Learned estimates of DFT results for possibly hypothetical materials (not simulated directly)

- Tl4TiO4 (space group C2/m): ML-DFT (r2SCAN) optical dielectric constant 6.34
- SiFeF5·2H2O (space group Imma): ML-hybrid DFT (HSE06) optical dielectric constant 2.12
- SmIO4 (space group I41/a): ML-PBEsol+U optical dielectric constant 4.76
- BiTiSbO6 (space group P-31c): ML-DFT (r2SCAN) r2SCAN high-frequency relative permittivity 5.38
- Ga2S3 (gallium(III) sulfide) (space group P21/m): ML-DFT (r2SCAN) r2SCAN high-frequency relative permittivity 5.21
- Tl2PtBr4 (space group P4/mmm): ML-hybrid DFT (HSE06) optical dielectric constant 4.13
- Cs4K8Br2Cl4O3 (space group R3m): ML-r²SCAN and r²SCAN+rVV10 optical dielectric constant 2.58
- TmBi2O4I (space group P4/mmm): ML-DFT (r2SCAN) optical dielectric constant 5.96
- CsAlMo2W2O13 (space group Cmcm): ML-r²SCAN+U and HSE06 optical dielectric constant 3.94
- Sr2TiO3F2 (space group P4/nmm): ML-DFT (r2SCAN) optical dielectric constant 3.40
- Sc2PtO4 (space group Cmce): ML-hybrid DFT (HSE06) optical dielectric constant 5.38
- Na5(SN2)2(N3) (space group P4/ncc): ML-DFT (r2SCAN) optical dielectric constant 2.81
- HoMoO4F (space group P21/c): ML-hybrid DFT (HSE06) optical dielectric constant 3.33
- Na2TlGa3F12 (space group Pnma): ML-hybrid DFT (HSE06) optical dielectric constant 2.28
- CrTiF6 (space group I4/mmm): ML-r²SCAN+U and HSE06 optical dielectric constant 2.33
- SrO2 (strontium peroxide) (space group C2/c): ML-DFT (r2SCAN) optical dielectric constant 3.07
- NaMgH3 (sodium magnesium hydride) (space group R-3m): ML-DFT (r2SCAN) r2SCAN high-frequency relative permittivity 3.17
- K3OsN3 (space group Cmcm): ML-DFT (r2SCAN) optical dielectric constant 3.68
- SrGeP3N7 (space group Cmcm): ML-DFT (r2SCAN) optical dielectric constant 4.36
- Sn2(SO4)3 (space group P-1): ML-DFT (r2SCAN) optical dielectric constant 2.92
- Rb2SrTaO3F3 (space group R3m): ML-DFT (r2SCAN) r2SCAN high-frequency relative permittivity 2.67
- Mg3Nb6O11 (space group P-3m1): ML-r²SCAN+U and HSE06 optical dielectric constant 6.25
- Y2P2O5S (space group I-4m2): ML-DFT (r2SCAN) optical dielectric constant 4.50
- C20H20S4Sn (space group P-1): ML-DFT (r2SCAN) r2SCAN high-frequency relative permittivity 3.38